ML MoSi2N4 on a Ga (010) electrode | ML-r²SCAN+rVV10 with HSE06 band edges (remark: this method failed a lab check) | Schottky barrier to the conduction band: 0.8 eV
monolayer SnS on TiSe2 | ML-r²SCAN+rVV10 with HSE06 band edges (remark: this method failed a lab check) | Schottky barrier to the conduction band: 1.9 eV